# ML estimates (not simulated directly)

Formula; Symmetry; Case; Method; Ionization energy [eV]
Mg2AuO2Cl; R-3m; (10-11) surface, from the bulk band edges; ML-DFT-r2SCAN; 5.77
tetragonal Na3BeH5; I4/mcm, No. 140; (100) facet, from the bulk band edges; ML-DFT-HSE06; 4.73
tetragonal Ca4GeSe5; I4, No. 79; (110) facet, from the bulk band edges; ML-DFT-HSE06; 5.27
monoclinic Li2Mg3PuO6; C2/m, No. 12; (100) facet, from the bulk band edges; ML-DFT-HSE06; 5.28